Estimates for ideal, clean interfaces

Formula, Theory, Work of separation per unit area [J/m^2]
Ge3N4(10-10) covered by BaPbO3(121), estimated r2SCAN+rVV10, 2
CoPt(101) covered by LaRu2(110), estimated r2SCAN+rVV10, 3.66